crystal; symmetry; method; imaginary part of the interband dielectric function at 2 eV
Ca3Ir7Al2; R-3m; ML-r²SCAN; 25.7